These calculated values have been blurred a little, so none is exact

crystal & symmetry & case & method & remark & result \\
\hline
diamond cubic Si & Fd-3m & Au on Si's site next to interstitial H & approximate HSE06 hybrid DFT & - & ε(0/-) − E$_{v}$ 0.83 eV \\
zinc telluride & - & zinc divacancy & approximate HSE06 hybrid DFT & v_Zn–v_Zn can rearrange into a lower defect & ε(2-/3-) − E$_{v}$ 1.09 eV \\